Machine-learning estimates, not calculations

- A-La2O3, C on La's site next to Sc on La's site: surrogate HSE06 binding energy for all-neutral constituents 0.47 eV
- 4H-SiC, first-neighbour pair formed by In occupying one Si site and Be substituting for C: ML-estimated HSE06 equilibrium binding energy at mid-gap 0.17 eV
- hafnon, HfSiO4, H interstitial with one B atom in place of a host Hf atom as its nearest neighbour: ML-HSE06 (remark: shallow levels aren't counted) 0/-2 thermodynamic level (from VBM) 5.3 eV
- rutile GeO2, nearest-neighbour configuration of a vacancy left by a missing Ge atom and Ca on the Ge sublattice: surrogate HSE06 (remark: shallow levels aren't counted) energy of the +1/0 transition below the conduction band bottom 3.32 eV
- h-BN (P63/mmc), Zr on B's site next to interstitial vanadium (V, which isn't a vacancy): estimated HSE06 complex binding energy (Zr_B^0 + vanadium_i^+1 ⇌ (Zr_B–vanadium_i)^+1, > 0 is attractive) 1.94 eV
- ZB InP, Cr interstitial next to interstitial Li: ML-predicted HSE06 binding energy, neutral complex from neutral partners 0.26 eV
- wurtzite ZnO, Ge atom occupying a Zn site beside F in place of one O atom: estimated HSE06 (remark: shallow levels aren't counted) transition level above valence band (+3/+1) 1.52 eV
- zinc-blende GaAs, I on As moving with a neighbouring V_As, q = +3: surrogate r2SCAN activation energy for migration 2.61 eV
- α-quartz SiO2, Ba on Si's site next to a vacancy of O: ML-HSE06 (remark: shallow levels aren't counted) position of the +1/0 level above the VBM 2.38 eV
- bixbyite In2O3 (Ia-3), Mo on In's site next to interstitial H: ML-predicted HSE06 neutral binding energy -0.28 eV
- α-Al2O3, Zn on Al's site next to interstitial K: surrogate HSE06 (remark: shallow levels aren't counted) 0/-2 level, VBM-referenced 7.83 eV
- monoclinic Ga2O3, 1NN complex of Br occupying one O site with N at a site normally held by O: ML-HSE06 equilibrium binding energy at the host's own trapped hole's level -2.19 eV